Machine-learning estimates (not simulated directly)

Calculations on amorphous Si–Y–Al–O–N (24.1 at.% Si, 9.1 at.% Y, 6.3 at.% Al, 38.7 at.% O and 21.8 at.% N) with ML-HSE06 (remark: a learned potential made the glass) yield a predicted electronic gap counting tail states of 4.49 eV. Calculations on amorphous Si–Sr–Sc–O (22.6 at.% Si, 14.2 at.% Sr, 1.5 at.% Sc and 61.7 at.% O) with ML-r²SCAN (remark: a learned potential made the glass) yield a predicted electronic gap counting tail states of 4.37 eV. Calculations on amorphous Al–Ge–Ta–O (29.4 at.% Al, 5.3 at.% Ge, 3 at.% Ta and 62.3 at.% O) with ML-HSE06 (remark: a learned potential made the glass) yield a predicted electronic gap counting tail states of 5.09 eV. Calculations on amorphous Si–Mg–O–N (33.9 at.% Si, 1.8 at.% Mg, 54.1 at.% O and 10.3 at.% N) with ML-HSE06 (remark: a learned potential made the glass) yield a predicted electronic gap counting tail states of 4.99 eV. Calculations on amorphous GeSbS (atomic ratio Ge:Sb:S = 18:16:66) with ML-r²SCAN+D3 (remark: a learned potential made the glass) yield a predicted Eg (without band tails) of 2.23 eV. Calculations on amorphous Sr–Si–O–N (25.2 at.% Sr, 19.8 at.% Si, 35.8 at.% O and 19.3 at.% N) with ML-r²SCAN (remark: a learned potential made the glass) yield a predicted electronic gap counting tail states of 2.55 eV. With ML-r²SCAN+D3, we obtain for amorphous GeSiTe (atomic ratio Ge:Si:Te = 4:11:85) (remark: a learned potential made the glass) a predicted Eg (without band tails) of 0.99 eV. Calculations on amorphous As43Sr40Y17 oxide with ML-HSE06 (remark: a learned potential made the glass) yield a predicted electronic gap counting tail states of 4.78 eV. Calculations on amorphous GeSiTeSe (atomic ratio Ge:Si:Te:Se = 37:12:19:32) with ML-r²SCAN+D3 (remark: a learned potential made the glass) yield a predicted Eg (without band tails) of 1.33 eV. Calculations on amorphous GeAsS (atomic ratio Ge:As:S = 23:26:51) with ML-r²SCAN+D3 (remark: a learned potential made the glass) yield a predicted Eg (without band tails) of 1.90 eV. With ML-r²SCAN+D3, we obtain for amorphous GaGeAs (atomic ratio Ga:Ge:As = 59:32:9) (remark: a learned potential made the glass) a predicted Eg (without band tails) of 1.56 eV. With ML-HSE06, we obtain for amorphous GaSbTe (atomic ratio Ga:Sb:Te = 59:23:18) (remark: a learned potential made the glass) a predicted Eg (without band tails) of 1.50 eV.